orthorhombic ZnSiP₂ (Pna2₁, orthorhombic)
functional: ML-HSE06 with spin-orbit coupling where it matters, averaged at 300 K, over all directions
HSE06 mean hole effective mass m_h*: 0.52 m_0

rhombohedral Bi (R-3m, rhombohedral), isolated Nb solute atom
functional: ML-r2SCAN+rVV10
dissolution energy from the elemental solute: 2.59 eV

tetragonal SrMg₁₀CuO₁₂ (P-4m2, tetragonal)
functional: ML-HSE06
electronic contribution to the dielectric constant: 3.26

orthorhombic TiSi (110)/rhombohedral NiCl₂ (0001) interface
functional: ML-r2SCAN+rVV10 with HSE06 band edges
remark: this method failed a lab check
E_c − E_F at the interface: 1.08 eV

amorphous Ti46Ba35Al19 oxide
functional: ML-r2SCAN with HSE06's shift
remark: a learned potential made the glass; this method failed a lab check
estimated Tauc band gap: 4.67 eV

orthorhombic RbO₃ (Aea2, orthorhombic), neutral v_O, O-rich conditions
functional: ML-r2SCAN
E_form: 0.35 eV

trigonal BiRuTaO₆ (P-31c, trigonal), (10-10) surface plane, from the bulk band edges
functional: ML-r2SCAN
E_vac − E_VBM: 4.58 eV

orthorhombic AgAl₂F₇ (Imma, orthorhombic), (010) surface plane
functional: ML-r2SCAN
surface formation energy: 0.67 J m⁻²